PdTeCl2 (P-1), (01-2) surface, from the bulk band edges by ML-r2SCAN+rVV10 → electron affinity (EA) 5.49 eV
orthorhombic Ba$_2$InPt$_8$ (Cmc2$_1$, #36) by ML-r²SCAN → predicted band gap in the presence of spin-orbit coupling 0.00 eV
tetragonal DyCoBi (I-4, #82), Pb$_\text{Bi}$ by ML-r2SCAN with HSE06 band edges (remark: further charges may be stable; 4f levels left out) → transition level ε(-1/0) measured down from the CBM 0.61 eV
tetragonal Rh$_2$Zn (I4/mcm, #140) by ML-r²SCAN → maximum Drude plasma frequency 5.08 eV
amorphous Si46In28As26 oxide by ML-r2SCAN+rVV10 (remark: a learned potential made the glass) → mean coordination of the cations 4.46
K2H2SiP4O14 (P-1) by ML-r2SCAN shifted to the HSE06 gap → long-wavelength refractive-index anisotropy 0.033
tetragonal Mg$_3$Pd$_{12}$Sb (P4/mmm, #123) by ML-r²SCAN → product of resistivity and electron mean free path along the least favourable axis 16.1 ×10⁻¹⁶ Ω m²
Sc2Cu3Ag6RhO12 (P-1) by ML-r²SCAN → predicted band gap in the presence of spin-orbit coupling 0.03 eV
rhombohedral NaGdPo$_2$ (R-3m, #166), evaluated at temperature T = 300 K by ML-r2SCAN+rVV10 → heat-capacity-weighted anharmonic phonon linewidth as a percentage of frequency 2.48
cubic Cs$_2$AgYBr$_6$ (Fm-3m, #225) by ML-r2SCAN with spin–orbit coupling → valence-band linear Rashba/Dresselhaus spin-splitting coefficient 0.0000 eV Å
Cs2BeTiSe4 (I-4) by ML-r2SCAN+rVV10 → cohesive energy per atom 3.97 eV atom⁻¹
monoclinic Be$_2$ZnSe$_3$ (Cc, #9) by ML-r2SCAN+rVV10 and r2SCAN → maximum longitudinal piezoelectric voltage coefficient g$_{33}$* 16 mV m/N
orthorhombic TlGeRhCl$_6$ (Immm, #71) by ML-r2SCAN with spin–orbit coupling → spin-splitting energy ΔE (VB) 0.00 meV
Fm-3m YN(100) on F-43m ScAuSn(100), fit 2 by ML-r2SCAN+rVV10 with HSE06 band edges → conduction-band edge of the film above that of the substrate -0.30 eV
tetragonal Ta$_5$Ni$_4$P$_4$ (I4/m, #87) by ML-r²SCAN → vibrational free energy at 1000 K -319 meV atom⁻¹
trigonal Al$_4$Fe$_2$Te$_2$SeO$_{18}$ (P-31m, #162) by ML-r²SCAN → upper limit of the phonon spectrum 841 cm^-1
orthorhombic NIr$_3$CdP$_4$ (Pmc2$_1$, #26) by ML-r2SCAN+rVV10 → magnetic polarization J 0.015 T
triclinic Cu$_{13}$O$_7$ (P-1, #2) by ML-r2SCAN+U → energy by which FM order is favored over the best competing order -11 meV per magnetic atom
orthorhombic MnPd$_6$Co$_5$ (Cmmm, #65) by ML-r²SCAN → fractional change in magnetic moment per fractional change in volume 0.26
orthorhombic NbNi$_5$Sb$_2$ (Immm, #71) by ML-r²SCAN → imaginary part of the interband dielectric function at 1.25 eV 33.6
BaSr2As24Pt9 (I4mm) by ML-r²SCAN → formation enthalpy with spin-orbit coupling -0.54 eV atom⁻¹
monoclinic RbBS$_2$ (C2/c, #15) by ML-r2SCAN+rVV10 and r2SCAN → highest polar LO phonon frequency 821 cm^-1
orthorhombic KNa$_2$ScO$_3$ (Pmmn, #59) by ML-r2SCAN with spin–orbit coupling → conduction band spin splitting parameter α$_c$ 0.0000 eV Å
tetragonal Ba$_2$LaUO$_6$ (I4/m, #87) by ML-r2SCAN+U shifted to the HSE06 gap → direct optical absorption onset E$_{onset}$ at 10 μm⁻¹ 5.61 eV